Source of all values: a machine-learned model estimating the named method's output, not calculations or measurements. Some random noise has been added.

Estimated HSE06 predicts the interstitial trapping energy (energy before capture minus energy after, neutral charge states throughout) for Nb at an interstitial site added to a vacant site bordered by two N in substitutional positions in germanium to be 4.4 eV.
We report the estimated HSE06 sequential binding energy (energy with which the preformed neutral cluster holds one further neutral interstitial) for one W atom in an interstitial position held at the dopant-decorated vacancy Ge4V in Si (Fd-3m) as about 2.9 eV.
The estimated HSE06 data give the neutral-pair binding energy for a defect pair in silicon with Co substituting for Si next to Cu at an interstitial site as about 1.8 eV.
As for the Mg_Ge substitutional defect and the Li_i defect in adjacent positions in the SiGe, ordered as zinc blende (the real alloy is random) lattice, the binding energy (separated minus paired, all defects neutral) with estimated HSE06 comes out at 1.87 eV.
Method: estimated HSE06; property: pairing energy (isolated neutral defects minus neutral pair, positive if bound); structure: the Na_i defect with a single S atom replacing Si as its nearest neighbour in SiGe; value: 0.98 eV.
Modelling Sb occupying one Ge site adjacent to one Mg atom in place of a host Ge atom in SiGe, ordered as zinc blende (the real alloy is random) (remark: all defects neutral) with estimated HSE06, one finds that the binding energy is 1.7 eV.
If estimated HSE06 is used for the Hf interstitial trapped by a vacancy with one Bi on neighbouring lattice sites in germanium, the resulting neutral-interstitial binding energy is about 2.7 eV.
Next is Si containing the Fe interstitial attached to a dopant-vacancy complex of composition Mg2V, where estimated HSE06 puts the interstitial trapping energy (energy before capture minus energy after, neutral charge states throughout) at 2.0 eV.
With the estimated HSE06 functional, the pairing energy (isolated neutral defects minus neutral pair, positive if bound) for a pair of adjacent defects in SiGe comprising the F_i defect and substitutional Na on the Ge site works out to about 2.55 eV.
The estimated HSE06 prediction for the pair dissociation energy (energy needed to split the neutral pair into isolated neutral defects) of the 1NN complex of vanadium on the Ge sublattice with La substituting for Ge in Ge (Fd-3m) is about 2.2 eV.
For a single B atom replacing Si and the La-on-Si substitution on neighbouring sites in Si, the binding energy (separated minus paired, all defects neutral) expected from estimated HSE06 is about 0.88 eV.
The association energy (energy released on pairing, with all species neutral) that estimated HSE06 assigns to the 1NN complex of interstitial Au with Mn at a site normally held by Ge in SiGe, ordered as zinc blende (the real alloy is random) is 1.5 eV.
For the Pd interstitial attached to the In2V complex in silicon, the neutral-interstitial binding energy at the estimated HSE06 level of theory is 2.74 eV.
When a defect pair in SiGe with substitutional O on the Ge site next to Se substituting for Si is treated with estimated HSE06, the pair binding energy (energy of the isolated neutral defects minus that of the neutral pair) is 1.9 eV.
